Neural-network predictions for real and hypothetical materials (not simulated directly):

When Y15ScO24 (space group C2) is calculated with ML-r2SCAN shifted to the HSE06 gap, the direct absorption at 589 nm is 0.0 per μm.